Estimated by a model fitted to DFT

| Compound | Space group | Case | Theory | Result |
|---|---|---|---|---|
| beta-Ga2O3 | No. 12 | complex of the Mn interstitial and a substitutional S impurity at the O site (Mn_i–S_O) | ML-estimated HSE06 | binding energy (positive if they attract) (S_O(0) + Mn_i(+2) → S_O–Mn_i(+2)) -0.08 eV |
| anatase (TiO2) | - | complex of a substitutional Y impurity at the Ti site and a substitutional Al impurity at the Ti site (YTi–AlTi) | ML-predicted HSE06 | binding energy (positive if they attract) (Al_Ti(-1) + Y_Ti(+1) → Al_Ti–Y_Ti(0)) 0.7 eV |